Values estimated by a neural network

At the ML-DFT-r2SCAN level, Ni3InMg2 (#194) shows an absorption cross section per unit volume of a small sphere in water from 700 to 1350 nm of 4.62 μm²/μm³.
According to ML-DFT-r2SCAN, Ir5Mg2Sb (#55) has an absorption cross section per unit volume of a small sphere in water from 700 to 1350 nm of 3.37 μm²/μm³.
According to ML-DFT-r2SCAN, ZnNi3Ca3 (#63) has an absorption cross section per unit volume of a small sphere in water from 700 to 1350 nm of 6.46 μm²/μm³.
According to ML-DFT-r2SCAN, Ga4Ti8BN3 (#164) has an absorption cross section per unit volume of a small sphere in water from 700 to 1350 nm of 4.99 μm²/μm³.